Estimated by a model fitted to DFT

ML-predicted r2SCAN+rVV10 gives tetragonal Sn(100)/tetragonal SnO2(101) (remark: this method failed a lab check: work of separation) a W_sep of 1.26 J/m^2.
ML-predicted r2SCAN+rVV10 gives orthorhombic Ge2ON2(100)/tetragonal CuGaS2(101) a W_sep of 1.71 J/m^2.
ML-predicted r2SCAN+rVV10 gives cubic Rb2Se(111)/α-B6O(01-12) a W_sep of 0.76 J/m^2.
ML-predicted r2SCAN+rVV10 predicts that cubic antiperovskite K3AuO(100)/cubic Rb2TeCl6(100) has a W_sep of 0.56 J/m^2.
ML-predicted r2SCAN+rVV10 predicts that Bi(0001) on top of HfO2(101) (tetragonal zirconia structure) (remark: this method failed a lab check: a work of adhesion's change between two substrates) has a W_sep of 0.34 J/m^2.
ML-predicted r2SCAN+rVV10 predicts that hexagonal Tc(10-10)/tetragonal Mo2B(001) has a W_sep of 5.5 J/m^2.
ML-predicted r2SCAN+rVV10 gives NaCl-type GdSb(100)/tetragonal BaS3(001) (remark: this method failed a lab check: work of separation) a W_sep of 1.11 J/m^2.
ML-predicted r2SCAN+rVV10 predicts that orthorhombic LaRh(010)/palmierite-type Sr3V2O8(0001) (remark: this method failed a lab check: work of separation) has a W_sep of 0.99 J/m^2.
ML-predicted r2SCAN+rVV10 gives FeB-type TiB(001)/orthorhombic CuSe2(010) a W_sep of 3.28 J/m^2.
ML-predicted r2SCAN+rVV10 predicts that hexagonal BN(0001)/tetragonal PrOBr(001) has a W_sep of 0.26 J/m^2.
ML-predicted r2SCAN+rVV10 gives tetragonal MoSi2(110)/monoclinic Cu2SiSe3(010) (remark: this method failed a lab check: work of separation) a W_sep of 1.48 J/m^2.
ML-predicted r2SCAN+rVV10 predicts that tetragonal Ti4O5(100)/tetragonal ThOSe(001) (remark: this method failed a lab check: work of separation) has a W_sep of 1.11 J/m^2.
ML-predicted r2SCAN+rVV10 predicts that trigonal Sb2Te(0001)/orthorhombic ScGe(001) has a W_sep of 0.84 J/m^2.
ML-predicted r2SCAN+rVV10 predicts that I4/mcm Hf2Ge(101) on Pnma MoO3(100) (remark: this method failed a lab check: work of separation) has a W_sep of 3.26 J/m^2.
ML-predicted r2SCAN+rVV10 gives Ti(0001) on TiO2(110) (rutile structure) (remark: this method failed a lab check: a work of adhesion's change between two substrates) a W_sep of 3.76 J/m^2.
ML-predicted r2SCAN+rVV10 gives tetragonal Zr2Ni(101)/B1 CdO(100) (remark: this method failed a lab check: work of separation) a W_sep of 3.26 J/m^2.